Estimated by a model fitted to DFT

When Cr(110) deposited on NaHoS2(0001) is calculated with ML-r2SCAN+rVV10 (remark: this method failed a lab check: work of separation), the separation work is 1.16 J m-2.